Output of a DFT surrogate for possibly hypothetical materials (not first-principles results):

[ML-r2SCAN+rVV10 with HSE06 band edges] SrF2 (110)/ZnGa2S4 (100) heterojunction: CBO (SrF2 − ZnGa2S4) = 4.67 eV